| formula | symmetry | functional | remark | result |
|---|---|---|---|---|
| Li2MgSi | P-43m | ML-r2SCAN, quasi-harmonic to first order | - | mean linear thermal expansion at 300 K by r2SCAN 26 10⁻⁶/K |
| P63/mmc PtSb(10-10) on P4/nmm ThOS(001) | - | ML-r2SCAN+rVV10 | this method failed a lab check | work of separation 0.4 J/m² |
| melt-quenched amorphous (Nb₂O₅)₀.₄₂₇(Al₂O₃)₀.₃₂₇(SiO₂)₀.₁₈₂(La₂O₃)₀.₀₆₄ | - | ML-r2SCAN with HSE06's shift | a learned potential made the glass; this method failed a lab check | estimated Tauc gap 4.4 eV |
| a-Fe₄₉Co₁₆B₃₅ | - | ML-DFT-r2SCAN | a learned potential made the glass | formation energy 0.0 eV/atom |
| Sc₂Ga₈Co | C2/m, #12 | ML-DFT-r2SCAN | - | estimated band gap 0.0 eV |
| R-3c NaNO3(10-14) on Pnma Sb2Se3(100) | - | ML-r2SCAN+rVV10 with HSE06 band edges | - | valence offset (film less substrate) -2.6 eV |
| Al₄ThN₅ | Immm, #71 | ML-DFT-r2SCAN | - | resistivity at 300 K 39 μΩ cm |
| Ga₂AsP (001) with a Mg₃La overlayer | - | ML-r2SCAN with HSE06 band edges | this method failed a lab check | electron barrier 0.8 eV |
| BaMn2NiP4O15 | C2/m | ML-DFT-HSE06 | - | estimated band gap 2.6 eV |
| amorphous La77Li23 oxide | - | ML-r2SCAN+rVV10 | a learned potential made the glass | density 5.8 g/cm³ |
| Sr₂MnAlAs₂O₁₁ | P1, #1 | ML-DFT-HSE06 | - | estimated band gap 2.6 eV |
| CdTe (110) with a VPt₂ overlayer | - | ML-r2SCAN with HSE06 band edges | this method failed a lab check | electron barrier 0.1 eV |